Estimates, from a fitted model

Columns: ML-estimated band-gap energy [eV]; ML-estimated Debye characteristic temperature [kelvins]
Ba2O6SrTe 4.12 368
Tl0.6K3.4CaSe4HO0.5 1.88 175
NaSb0.9Bi0.1Te3 0.69 143
EuErTlSe3 1.64 182
BaClBr 6.85 197
CsIn(SeO3)2 4.59 243
AgBiSe1.6S0.2Te0.196As0.004 0.51 165
Gd2CaIr3O10 0.53 372
LaBiSe3 0.43 197
Ni2Os3O8 0.53 400
Cu3NbTe2S2 1.70 249
Ga2CuTe4 0.97 208
Pt0.2Ti0.8S2 0.49 308
TaAg3S4 2.61 157
K0.96Na0.04Er2Cu3Se5 1.72 226
CdSn0.97Ge0.03P2 1.19 289